Learned estimates of DFT results for real and hypothetical materials:

ML-r2SCAN meta-GGA run on Ca1 Hg4 In3 Sr2 [P-4m2] finished: D(EF) = 0.50 per eV per atom
ML-r2SCAN meta-GGA run on Mn2 Y3 Zn7 [R-3m] finished: largest intraband plasma frequency = 2.9 eV